Estimates, from a fitted model

# ML-estimated band gap [eV]; ML-estimated bulk modulus B [GPa]
Ag0.2Sn1.86Au0.8S4, 1.4, 53
Fe2TeMoO7, 2.4, 57
Li2Ca3ZnSnTe7, 1.1, 31.3
Zn0.3Cd0.7Se, 1.9, 56
CuIn0.52Al0.48Se2, 1.6, 63
SrTi(AsO4)2, 3.3, 62
Cl3.5Cu2F3.5K3 (#139), 2.4, 30.4
MnTe3P, 1.3, 28.4